# Output of a DFT surrogate for possibly hypothetical materials (not first-principles results)

ML-r²SCAN gives Ti5O2At (C2/c) a phonon-limited resistivity at 300 K of 144 μΩ cm. ML-HSE gives trigonal Mg5Zn3Nb4O18 (P3) an estimated band gap of 4.97 eV. ML-r²SCAN+rVV10 on a learned potential's paths predicts that migration of the Te vacancy in orthorhombic RbInTe (Pnma) (ion charge: 2, path: the easiest) has a migration barrier of 0.77 eV. ML-r²SCAN predicts that glassy Al–Ta–O–N (28.5 at.% Al, 9.5 at.% Ta, 53.4 at.% O and 8.7 at.% N) (remark: a learned potential made the glass) has an estimated gap with tail states of 3.19 eV. ML-r²SCAN+U predicts that trigonal Sr3Ti2ReO9 (P-3m1) has a shear modulus of 109 GPa. ML-HSE predicts that Fr2NpO2F4 (C2/m) has an estimated band gap of 4.21 eV. ML-r²SCAN gives monoclinic RbCr5O8 (C2/m) a hole mass of 7.9 m_e. ML-r²SCAN+rVV10 predicts that the monolayer α-In2Se3 (tetrahedral In down)/NbN (100) interface has a unrelaxed work of separation of 1.47 J/m².